Neural-network predictions for possibly hypothetical materials (not calculations).

When Li vacancy (V_{Li}) diffusion in CaLi2SiS4 [Pmn2_1] (ion charge: 1, path: the easiest) is calculated with ML-r²SCAN on a learned potential's paths, the migration barrier is 0.5 eV. When amorphous Ag33Te26Se22S19 is calculated with ML-r²SCAN+rVV10 (remark: a learned potential made the glass), the energy of formation is 0.0 eV/atom. We ran ML-r²SCAN+rVV10 on a (0001)-oriented surface of GaErSe2 [R-3m] (remark: 4f levels left out) and found that its ionization potential is 4.6 eV. We ran ML-DFT (r2SCAN) on amorphous Sr41Ta25Al24As10 oxide (remark: a learned potential made the glass) and found that its estimated bandgap energy with band tails included is 4.0 eV. We ran ML-DFT (r2SCAN) on the (112) surface of Fe6CoAu2 [I4/mmm] and found that its electron work function is 4.4 eV. We ran ML-DFT (r2SCAN) on AlGaYDyO6 [P-1] (remark: without LO-TO splitting) and found that its maximum zone-center phonon frequency (no LO-TO splitting) is 720 cm-1. When P on the S site in SrSiS3 [P2_1/c] is calculated with ML-r²SCAN+rVV10 with HSE06 band edges (remark: further charges may be stable), the trap level Et − Ev (0/−) is 1.7 eV. We ran ML-DFT (r2SCAN) on Mg3Li2Na4Sb2P14 [P-1] and found that its CBM effective mass is 0.7 m_0.